A fitted model's guesses for real and hypothetical materials (not calculations)

Formula, Space group, Method, Highest polar longitudinal frequency [cm-1]
tin lead fluoride (Sn2PbF8), "Cmc21, #36", ML-PBEsol+U, 536
SrSi2O2N2, "Cmc21, #36", ML-r2SCAN, 1165
gadolinium lutetium oxide (GdLuO3), "R-3, #148", ML-r2SCAN, 596
indium iridium bromide (InIrBr6), "Pm, #6", ML-r2SCAN and r2SCAN+rVV10, 240